Estimated by a model fitted to DFT

ML-HSE06 predicts that the first-neighbour pair formed by interstitial Co and Li at a site normally held by Hf in HfZrO4 [Pc] (an ordered alloy) (remark: shallow levels aren't counted) has a thermodynamic -2/-3 level above the valence band of 4.77 eV. estimated HSE06 gives a single Be atom replacing Ti adjacent to the Y_Ti substitutional defect in tetragonal SrTiO3 (remark: shallow levels aren't counted) a ε(0/-1) − E_V of 0.54 eV. surrogate HSE06 predicts that Mn on C's site next to Ni on C's site in zinc-blende SiC (remark: shallow levels aren't counted) has a position of the 0/-1 level above the VBM of 1.67 eV. estimated HSE06 gives a complex of Ga in place of one As atom and a Co interstitial in zinc-blende GaAs [F-43m] (remark: shallow levels aren't counted) a location of ε(+1/0) above the valence band edge of 0.25 eV.